{"formula": "amorphous Ta53Lu24Fe17Si6 oxide", "xc": "ML-DFT (r2SCAN)", "remark": "a learned potential made the glass", "εs": 15.8}
{"formula": "a-TaGeWOx (Ta:Ge:W = 59:25:16)", "xc": "ML-DFT (r2SCAN)", "remark": "a learned potential made the glass", "εs": 13.4}
{"formula": "amorphous Si66Na19Ni15 oxynitride with 30% N", "xc": "ML-DFT (r2SCAN)", "remark": "a learned potential made the glass", "εs": 6.77}
{"formula": "a-Si0.255C0.745:H (53 at.% H, 1.887 g/cc)", "xc": "ML-DFT (r2SCAN)", "remark": "a learned potential made the glass", "εs": 4.87}
{"formula": "a-TaWLaOx (Ta:W:La = 48:29:23)", "xc": "ML-DFT (r2SCAN)", "remark": "a learned potential made the glass", "εs": 15.5}
{"formula": "a-TaAlOx (Ta:Al = 58:42)", "xc": "ML-DFT (r2SCAN)", "remark": "a learned potential made the glass", "εs": 13.0}
{"formula": "amorphous Ge32Ga25Hf25Ti18 oxide", "xc": "ML-DFT (r2SCAN)", "remark": "a learned potential made the glass", "εs": 13.1}
{"formula": "amorphous Hf70Fe21Ca9 oxynitride with 44% N", "xc": "ML-DFT (r2SCAN)", "remark": "a learned potential made the glass", "εs": 22.1}
{"formula": "a-Ge–Sb–Se (20 at.% Ge, 13 at.% Sb and 67 at.% Se)", "xc": "ML-DFT (r2SCAN)", "remark": "a learned potential made the glass", "εs": 11.5}
{"formula": "a-Ti-Bi-O-N (cation ratio Ti:Bi = 84:16, N/(N+O) = 0.34)", "xc": "ML-DFT (r2SCAN)", "remark": "a learned potential made the glass", "εs": 36.0}
{"formula": "amorphous Nb58Sr21N14Ba7 oxide", "xc": "ML-DFT (r2SCAN)", "remark": "a learned potential made the glass", "εs": 17.7}
{"formula": "amorphous Y29Sc25Co25Hf21 oxide", "xc": "ML-DFT (r2SCAN)", "remark": "a learned potential made the glass", "εs": 18.9}
{"formula": "a-ZrPHfOx (Zr:P:Hf = 58:21:21)", "xc": "ML-DFT (r2SCAN)", "remark": "a learned potential made the glass", "εs": 16.6}
{"formula": "amorphous H38N33B7P22 at 1.967 g/cm³", "xc": "ML-DFT (r2SCAN)", "remark": "a learned potential made the glass", "εs": 5.70}
{"formula": "amorphous Te74Sr26 oxide", "xc": "ML-DFT (r2SCAN)", "remark": "a learned potential made the glass", "εs": 17.0}
{"formula": "a-Ga-O-N (N/(N+O) = 0.45)", "xc": "ML-DFT (r2SCAN)", "remark": "a learned potential made the glass", "εs": 12.5}
{"formula": "amorphous Al90P10 oxide", "xc": "ML-DFT (r2SCAN)", "remark": "a learned potential made the glass", "εs": 7.7}
{"formula": "amorphous Al37Ge24Ca25Si14 oxide", "xc": "ML-DFT (r2SCAN)", "remark": "a learned potential made the glass", "εs": 8.5}
{"formula": "a-TiSiAlOx (Ti:Si:Al = 71:15:14)", "xc": "ML-DFT (r2SCAN)", "remark": "a learned potential made the glass", "εs": 19.2}
{"formula": "a-TaS (atomic ratio Ta:S = 50:50)", "xc": "ML-DFT (r2SCAN)", "remark": "a learned potential made the glass", "εs": 16.9}
{"formula": "a-Al–Ge–Te–Se (30 at.% Al, 18 at.% Ge, 14 at.% Te and 38 at.% Se)", "xc": "ML-DFT (r2SCAN)", "remark": "a learned potential made the glass", "εs": 13.3}
{"formula": "amorphous P57Te43", "xc": "ML-DFT (r2SCAN)", "remark": "a learned potential made the glass", "εs": 25.7}
{"formula": "amorphous In/Ga-doped SnO2 (16 cation % In and 6 cation % Ga)", "xc": "ML-DFT (r2SCAN)", "remark": "a learned potential made the glass", "εs": 14.7}
{"formula": "amorphous Si65Zr35 oxynitride with 10% N", "xc": "ML-DFT (r2SCAN)", "remark": "a learned potential made the glass", "εs": 8.6}